A fitted model's guesses for real and hypothetical materials (not first-principles results):

ML-r²SCAN+U, with HSE06's ε∞ run on PdTc2O8 (space group P-4) finished: static relative permittivity = 5.7